Formula & Symmetry & Case & Theory & Formation energy [eV] \\
\hline
CuMnVO4 & P-1 & neutral Cu vacancy, Cu-rich & ML-r²SCAN & 0.27 \\
monoclinic C$_{13}$H$_{12}$N$_{2}$O$_{2}$ & Cc, no. 9 & neutral O monovacancy (V$_{\mathrm{O}}$), O-rich & ML-r²SCAN & 2.51 \\
triclinic C$_{4}$La$_{2}$Mn$_{2}$MoY & P1, no. 1 & neutral Mo monovacancy (V$_{\mathrm{Mo}}$), Mo-rich & ML-r²SCAN & 2.70 \\
trigonal AgGeS$_{3}$ & P-31m, no. 162 & neutral S monovacancy (V$_{\mathrm{S}}$), S-rich & ML-r2SCAN+rVV10 & 0.62 \\
cubic CoHf$_{2}$In & Fm-3m, no. 225 & neutral In monovacancy (V$_{\mathrm{In}}$), In-rich & ML-r²SCAN & 1.53 \\
Cs2AgBr3 & Pnma & neutral Br vacancy, Br-rich & ML-r2SCAN+rVV10 & 3.20 \\
Ag2HgHTeS3 & P1 & neutral Ag vacancy, Ag-rich & ML-r2SCAN+rVV10 & 0.56 \\
monoclinic F$_{3}$O$_{4}$VW & Cc, no. 9 & neutral O monovacancy (v$_{\mathrm{O}}$), O-rich & ML-r²SCAN & 2.70 \\
cubic NbO$_{6}$Ra$_{2}$Y & Fm-3m, no. 225 & neutral O monovacancy (V$_{\mathrm{O}}$), O-rich & ML-r²SCAN & 6.79 \\
monoclinic Se$_{2}$Si$_{2}$Te & Cc, no. 9 & neutral Si monovacancy (V$_{\mathrm{Si}}$), Si-rich & ML-r2SCAN+rVV10 & 1.08 \\
monoclinic La$_{6}$PSb$_{5}$ & C2/m, no. 12 & neutral Sb monovacancy (V$_{\mathrm{Sb}}$), Sb-rich & ML-r2SCAN+rVV10 & 3.02 \\
Cs3Ir2O8 & R-3m & neutral O vacancy, O-rich & ML-r²SCAN & 0.53 \\
rhombohedral Cs$_{4}$Sn$_{3}$SrTe$_{9}$ & R3, no. 146 & neutral Te monovacancy (V$_{\mathrm{Te}}$), Te-rich & ML-r2SCAN+rVV10 & 1.01 \\
monoclinic Al$_{5}$MgS$_{8}$ & Pc, no. 7 & neutral S monovacancy (V$_{\mathrm{S}}$), S-rich & ML-r2SCAN+rVV10 & 2.92 \\
monoclinic BiNi$_{2}$O$_{10}$P$_{2}$Y & Cm, no. 8 & neutral Ni monovacancy (V$_{\mathrm{Ni}}$), Ni-rich & ML-r2SCAN+U & 4.55 \\
Ca3SnS4 & Pm-3m & neutral Sn vacancy, Sn-rich & ML-r2SCAN+rVV10 & 0.61 \\